| Compound | Method | Remark | Modulus of elasticity [GPa] |
|---|---|---|---|
| a-WHfON (14.5 at.% W, 14.5 at.% Hf, 67.4 at.% O and 3.5 at.% N) | ML-r2SCAN+rVV10 | a learned potential made the glass | 71 |
| non-crystalline Al$_{0.7}$Zr$_{0.21}$La$_{0.06}$Hf$_{0.03}$O$_x$ | ML-r2SCAN+rVV10 | a learned potential made the glass | 141 |
| amorphous Nb51Bi49 oxide | ML-r2SCAN+rVV10 | a learned potential made the glass | 58 |
| amorphous indium gallium zinc aluminum oxide (In$_{0.6}$Ga$_{0.24}$Zn$_{0.13}$Al$_{0.03}$O$_{1.435}$) | ML-r2SCAN+rVV10 | a learned potential made the glass | 108 |
| amorphous hafnium zirconium aluminum scandium oxide (Hf$_{0.39}$Zr$_{0.32}$Al$_{0.16}$Sc$_{0.13}$O$_{1.855}$) | ML-r2SCAN+rVV10 | a learned potential made the glass | 144 |
| non-crystalline Si$_{0.4}$Al$_{0.3}$P$_{0.17}$B$_{0.13}$O$_x$ | ML-r2SCAN+rVV10 | a learned potential made the glass | 64 |
| amorphous titanium zirconium silicon aluminum oxide (Ti$_{0.6}$Zr$_{0.2}$Si$_{0.17}$Al$_{0.03}$O$_{1.985}$) | ML-r2SCAN+rVV10 | a learned potential made the glass | 113 |
| a-SiZrCaON (22.1 at.% Si, 12.2 at.% Zr, 5.1 at.% Ca, 33.9 at.% O and 26.6 at.% N) | ML-r2SCAN+rVV10 | a learned potential made the glass | 127 |
| a-C-B (36 at.% B, balance C, density 2.583 g/cm³) | ML-r2SCAN+rVV10 | a learned potential made the glass | 367 |
| a-La-Ta-O (cation ratio La:Ta = 83:17) | ML-r2SCAN+rVV10 | a learned potential made the glass | 82 |
| amorphous Ta69Mo31 oxide | ML-r2SCAN+rVV10 | a learned potential made the glass | 72 |
| amorphous silicon tungsten zinc tin oxide (Si$_{0.41}$W$_{0.23}$Zn$_{0.2}$Sn$_{0.16}$O$_{2.03}$) | ML-r2SCAN+rVV10 | a learned potential made the glass | 58 |